Approximate values from a learned model for possibly hypothetical materials.

ML-r2SCAN+rVV10 with HSE06 band edges predicts that monolayer SnS2 on ZrN(100) (remark: this method failed a lab check) has an n-type Schottky barrier height of 0.18 eV. ML-r2SCAN+rVV10 with HSE06 band edges predicts that monolayer MoSSe (S side down) on Sn(101) (remark: this method failed a lab check) has an n-type Schottky barrier height of 0.38 eV.